Machine-learning estimates, not calculations

Task: estimate the ML-predicted r²SCAN+rVV10 result for PrMg(110) grown on ScAlN₂(110) [wurtzite (10-10)] (remark: this method failed a lab check: work of separation).
Answer: interfacial work of separation 1.8 J/m2

Task: estimate the ML-predicted r²SCAN+rVV10 result for P-421m BaSe3(100) on Fd-3m C(111).
Answer: interfacial work of separation 1.4 J/m2

Q: What does ML-predicted r²SCAN+rVV10 give for Ba(110) on W5Si3(101) (W5Si3 structure) (remark: this method has passed no lab check, and failed one on pairs that react)?
A: The interfacial work of separation is 2.1 J/m2.

Q: What does ML-predicted r²SCAN+rVV10 give for Ni₃Ge(111) grown on BaMg₂Bi₂(0001) (remark: this method failed a lab check: work of separation)?
A: The interfacial work of separation is 1.9 J/m2.